compound & space group & theory & remark & estimated minimum vertical gap between the valence and conduction bands [eV] \\
\hline
rhombohedral Bi1 Cs2 In1 S4 & R-3m & ML-hybrid DFT (HSE06) & - & 2.56 \\
Ca2YIn5O10F2 & I212121 & ML-hybrid DFT (HSE06) & - & 3.35 \\
NaGeP & P63mc & ML-hybrid DFT (HSE06) & - & 2.05 \\
monoclinic Al4 Bi1 Ni2 Sb5 Th2 & Cm & ML-hybrid DFT (HSE06) & - & 0.58 \\
trigonal C13H10ClN3OS & P312 & ML-r2SCAN+rVV10 & - & 2.83 \\
Na2Se & P42/mnm & ML-hybrid DFT (HSE06) & - & 2.84 \\
rhombohedral In2 O6 Sn1 Sr1 & R-3 & ML-hybrid DFT (HSE06) & - & 4.10 \\
V2(PO4)(P2O7) & P-1 & ML-hybrid DFT (HSE06) & - & 1.52 \\
triclinic Ag1 Al6 Ge3 O18 P1 & P-1 & ML-DFT (r2SCAN) & - & 3.23 \\
monoclinic Li1 Pb6 Se10 Si1 Sr2 & C2 & ML-DFT (r2SCAN) & - & 0.92 \\
BiTa3(PO4)6 & R3 & ML-hybrid DFT (HSE06) & - & 4.63 \\
monoclinic Ga1 I4 Nd1 & C2/m & ML-hybrid DFT (HSE06) & 4f levels left out & 2.00 \\
Zn32H28I2CuN4 & P-1 & ML-r2SCAN+rVV10 & - & 0.67 \\
trigonal Ca1 I1 In1 O6 & P312 & ML-hybrid DFT (HSE06) & - & 4.31 \\
Cu2(BF4)F3 & C2/m & ML-HSE06+D3 & - & 4.85 \\
monoclinic FeH4C4O4 & C2 & ML-DFT (r2SCAN) & - & 2.02 \\
SrZn2MoN4 & Pmn21 & ML-hybrid DFT (HSE06) & - & 3.24 \\
triclinic Mg7 Se6 Sr1 Te2 & P-1 & ML-DFT (r2SCAN) & - & 2.67 \\
rhombohedral Mg2 O3 Zn1 & R3m & ML-hybrid DFT (HSE06) & - & 3.87 \\
orthorhombic Be1 Ge1 Ir1 O4 & Ima2 & ML-DFT (r2SCAN) & - & 0.78 \\
rhombohedral Gd1 O3 Os1 & R-3 & ML-hybrid DFT (HSE06) & - & 1.56 \\
monoclinic O7 Rb1 Ru1 V2 & P2/c & ML-hybrid DFT (HSE06) & - & 1.64 \\
monoclinic Br1 La1 Se1 & P21/c & ML-hybrid DFT (HSE06) & - & 3.33 \\
Sr2MgSbAs & Cmc21 & ML-r2SCAN+rVV10 & - & 1.40 \\
monoclinic Br1 C6 Cl1 F8 O1 & P21/c & ML-r2SCAN+rVV10 & - & 4.33 \\
rhombohedral B1 Cr1 Se3 & R-3c & ML-hybrid DFT (HSE06) & - & 1.64 \\
tetragonal Br5 In2 Mn1 Rb1 & I4/mcm & ML-r2SCAN+U+rVV10 & - & 2.64 \\
monoclinic C8H12Br3N5Os & C2/c & ML-r2SCAN+rVV10 & - & 2.14 \\
orthorhombic Ba1 N2 Si1 & Cmce & ML-DFT (r2SCAN) & - & 3.50 \\
Cs6Hf2VAg3Se12 & P-1 & ML-r2SCANh & - & 1.50 \\
cubic Cl9 Cs2 K3 Rb1 Tl3 & I-43d & ML-r2SCAN+rVV10 & - & 4.14 \\
ScIn2SbP4O16 & C2/m & ML-r2SCAN+rVV10 & - & 3.48 \\